Estimates for ideal, clean interfaces

tetragonal Cr₅B₃(112)/orthorhombic TcP₃(100) junction by ML-predicted r²SCAN+rVV10 (remark: this method failed a lab check: work of separation) → ideal work of separation (W_sep) 3.63 J/m²
R-3m RbLaSe2(10-14) on Pm-3m RbAu(100) by ML-predicted r²SCAN+rVV10 → ideal work of separation (W_sep) 0.44 J/m²
rhombohedral GaF₃(011̄2)/cubic KI(100) junction by ML-predicted r²SCAN+rVV10 → ideal work of separation (W_sep) 0.42 J/m²
orthorhombic IrSi(010)/hexagonal La(0001) junction by ML-predicted r²SCAN+rVV10 → ideal work of separation (W_sep) 3.62 J/m²